Crystal	Space group	Functional	Average electron effective mass [m0]
Li₂SnBr₆	R-3	ML-r2SCAN+rVV10	1.14
Ca₂Bi₇O₁₄	P1	ML-r²SCAN	6.1
Sr₂RuH₆	Fm-3m	ML-r²SCAN	0.79
Cs₅AuBr₄	I4/mmm	ML-r2SCAN+rVV10	0.56
Tl₂Ga₄SiS₅	Pa-3	ML-r2SCAN+rVV10	0.38
LiTl₂US₄	P1	ML-r2SCAN+rVV10	7.2
Ce₃O₄F	Cmcm	ML-r2SCAN+U	0.87
NaCrTiSe₄	P2	ML-r²SCAN	1.30
Sr₂Tl₇Cu₁₄Bi₈Br₄₃	P2₁2₁2₁	ML-r2SCAN+rVV10	1.28
MnSO4·H2O	C2/c	ML-r2SCAN+U	0.52
Cs₃SrBa₂F₉	P-3m1	ML-r²SCAN	0.50
Ca₄Al₆O₁₂Se	I-43m	ML-r²SCAN	0.43
Ba5H7IrRu	P-1	ML-r²SCAN	1.29
C₁₅H₁₃NiO₄	P-1	ML-r2SCAN+rVV10	9.0
PH7C6O3F4	R3m	ML-r2SCAN+rVV10	3.4
MgMnZn₂Cl₈	R-3m	ML-r2SCAN+U+rVV10	0.50